# Output of a DFT surrogate

[ML-r2SCAN + SOC] NaMgBeF5 in C2/c: energy separation of the spin-split valence bands = 0.00 meV
[ML-r2SCAN+rVV10 with HSE06 band edges] orthorhombic Cu₂GeTe₃(010) on top of tetragonal BaMoO₄(112), lattice match 2 (remark: this method failed a lab check): Schottky barrier Φ_p = 4.00 eV
[ML-r2SCAN] ZrAl₂Ni₄RhAu₂ in P-4m2, #115: reflectance at a wavelength of 633 nm = 56.5 %
[ML-r2SCAN] Zn4TeSeO10 in Pna21: largest thin-film piezoelectric coefficient e_31,f = 0.71 C/m²
[ML-r2SCAN+rVV10 with HSE06 band edges] ZrSi2-type HfGe₂(010) on top of cubic ScN(100) (remark: this method failed a lab check): Schottky barrier Φ_p = 1.00 eV
[ML-r2SCAN] Ti2PdPtAlSb in R3m: net magnetization = 0.000 μB per atom
[ML-r2SCAN] Ag₅RuF₄ in I4/m, #87: V/N = 15.2 A^3/atom
[ML-r2SCAN+rVV10] Ga4TeS2 in C2/c: phonon free energy at 298 K = -31 meV per atom
[ML-r2SCAN+rVV10] Sr3Bi7PdAu2 in C2/m: V/N = 30.0 A^3/atom
[ML-HSE06] NaSr₂MoO₆ in P2₁/c, #14: estimated minimum direct energy gap = 1.36 eV
[ML-r2SCAN] AlGeTe in P-3m1, #164: ∂E_g/∂p = -86 meV/GPa
[ML-r2SCAN+rVV10] TlHgVS₄ in P2₁/m, #11: heat of formation with spin-orbit effects included = -0.61 eV atom⁻¹
[ML-r2SCAN] Y₂Sc₃Te₇ in C2/m, #12: reflectance at a wavelength of 633 nm = 32.9 %
[ML-r2SCAN] PbP₂O₄ in P2₁/c, #14: IR intensity of the most intense mode = 1222 km/mol
[ML-HSE06] C₁₁H₁₃Cl₂N₃ORu in P-1, #2: estimated lowest direct bandgap including spin-orbit interaction = 3.43 eV
[ML-r2SCAN] Cs2TlInO4 in I-4, at 300 K: median heat-carrier speed = 1.52 km/s
[ML-r2SCAN+rVV10 and r2SCAN] CaAs2 in I4122: effective mass of the hole polaron = 0.49 m_e
[ML-r2SCAN] Sc₂CoNiIr₁₀ in P4/mmm, #123: ε_2 at 0.5 eV excluding the intraband (Drude) term = 142
[ML-r2SCAN] Sc₂RhAl₃ in P6₃/mmc, #194: ρ_calc = 4.46 g/cm^3
[ML-r2SCAN] Pd₂ZnC in R3m, #160: volume-normalized absorption cross section of a small nanosphere in water (700–1350 nm) = 6.28 μm²/μm³
[ML-r2SCAN] amorphous Co59Ti29B12 (remark: a learned potential made the glass): mean coordination number = 12.2
[ML-r2SCAN+rVV10 with HSE06 band edges] Ca₂BiF in P2₁/c, #14, Bi-on-F antisite (Bi_F) (remark: further charges may be stable): (+1/0) charge transition level below the CBM = 1.31 eV
[ML-r2SCAN + SOC] RbCu3O2 in C2/m: conduction-band spin splitting = 0.0 meV
[ML-r2SCAN] Ta₆NbGa₂ in P-62m, #189: ε_2 at 1 eV excluding the intraband (Drude) term = 39.1